Predictions of a model fitted to DFT for real and hypothetical materials (not first-principles results):

formula, space group, case, functional, remark, result
"C15 MgCu2(110)/rhombohedral Ba3Nb2O8(01-15) interface, lattice match 2", -, -, ML-r²SCAN+rVV10 with HSE06 band edges, this method failed a lab check, electron barrier 1.5 eV
VAuO2, R-3m, -, "ML-r²SCAN, quasi-harmonic to first order", -, mean linear thermal expansion at 300 K by r2SCAN 7 10⁻⁶/K
In0.125Ga0.875As0.625Sb0.375–GaP heterointerface (substrate: GaAs(110)), -, -, ML-HSE06+SOC, this method failed a lab check, hole barrier from the first layer into the second 1.0 eV
NiSi2(111)/arsenene monolayer junction, -, -, ML-r²SCAN+rVV10 with HSE06 band edges, this method failed a lab check, electron barrier 0.8 eV
ZnAl2SiN4, Pccn, -, ML-GW (G₀W₀@r²SCAN), -, predicted band gap 5.6 eV
Sr2Ti3Sb(0001) surface, P6_3/mmc, -, ML-r2SCAN meta-GGA, -, surface energy 0.5 J/m2
amorphous zinc oxynitride (N/(N+O) = 0.45), -, -, ML-r²SCAN+rVV10, a learned potential made the glass, density 5.3 g/cm³
amorphous Ta58Si23Ti19 oxide, -, -, ML-r²SCAN+rVV10, a learned potential made the glass, formation energy -3.1 eV/atom
B2 HoRh(100)/tetragonal ScVO4(110) interface, -, -, ML-r²SCAN+rVV10 with HSE06 band edges, this method failed a lab check; 4f levels left out, electron barrier 0.3 eV
Re5Mn7Sc7Pr12C22, C2/m, -, ML-r2SCAN meta-GGA, 4f levels left out, predicted band gap 0.0 eV
Zn2Cu2Ca3As4, P-3m1, "substitutional lanthanum impurity at the calcium site, under the most favorable growth conditions for the defect", ML-r²SCAN with HSE06 band edges, further charges may be stable, formation energy with Fermi level in mid gap 0.9 eV
Ba3BO3As, P6_3/mmc, substitutional silicon impurity at the arsenic site, ML-r²SCAN with HSE06 band edges, further charges may be stable, transition level above valence band (0/-1) 1.2 eV
Al2MgSiN4(010) surface, Pmn2_1, -, ML-r2SCAN meta-GGA, -, surface energy 2.1 J/m2
InNi5Sc4, P4/mmm, -, ML-r2SCAN meta-GGA, -, bulk modulus 119 GPa
Mg4Cu11O15, Pmm2, -, ML-r²SCAN+U, -, shear modulus 52 GPa
GaP0.8125Sb0.1875/Al0.125Ga0.875As0.625Sb0.375 on GaAs(110), -, -, ML-HSE06+SOC, this method failed a lab check, hole barrier from the first layer into the second -0.5 eV
InP–amorphous Sr0.7Si0.3O1.3 interface, -, -, ML-r²SCAN with hybrid band edges, a learned potential made the glass; this method failed a lab check, electron barrier 2.5 eV
Ga5KTe8(100) surface, P2, from the bulk band edges, ML-HSE06 hybrid DFT, -, ionization potential 5.0 eV
Hg4Be18Hf3Ge3Te30, P6_222, -, ML-r2SCAN meta-GGA, -, bulk modulus 44 GPa
Pt6Ca2As5, I4/mmm, -, ML-r2SCAN meta-GGA, -, shear modulus 21 GPa
GaCuF5, C2/c, for T = 300 K, ML-r2SCAN meta-GGA, -, isotopically pure lattice thermal conductivity 3.1 W/(m K)
a-Zn0.08Ge0.37Se0.55, -, -, ML-r2SCAN meta-GGA, a learned potential made the glass, static dielectric constant 16
vacancy-ordered double perovskite Cs2ZrCl6(111)/monoclinic MnPS3(001) heterojunction, -, -, ML-r²SCAN+rVV10 with HSE06 band edges, -, valence offset (film less substrate) -1.1 eV
amorphous Al55As40Y5 oxide, -, -, an ML model of a learned potential, -, density 3.4 g/cm³
"P21/m V2O5(001) on F-43m GaAs(111)A, fit 3", -, -, ML-r²SCAN+rVV10, this method failed a lab check, work of separation 1.0 J/m²
SrGeSe2, Pmc21, -, ML-r²SCAN+rVV10, -, formation energy -1.3 eV/atom
Ba2TiGe8O20, I422, Li on Ba's site, ML-r²SCAN with HSE06 band edges, further charges may be stable, transition level above valence band (0/-1) 1.6 eV
Zn3TeSe2, Cc, substitutional nitrogen impurity at the selenium site, ML-HSE06 hybrid DFT, further charges may be stable, transition level above valence band (0/-1) 0.0 eV
Cs2Zr(NH2)6, P-1, -, ML-r2SCAN meta-GGA, -, static dielectric constant 9
TlNi6Hg12(411) surface, Im-3, -, ML-r2SCAN meta-GGA, -, work function 4.1 eV
BiSc0.75Al0.25O3–KSb0.25Ta0.75O3 heterointerface (substrate: AgSbO3(001)), -, -, an ML model of a dielectric-dependent hybrid+SOC, this method failed a lab check, hole barrier from the first layer into the second 1.4 eV
In0.1875Ga0.8125As0.625Sb0.375–Ga0.125Al0.875Sb heterointerface (substrate: In0.5Al0.5As(001)), -, -, ML-HSE06+SOC, this method failed a lab check, electron barrier from the first layer into the second 0.5 eV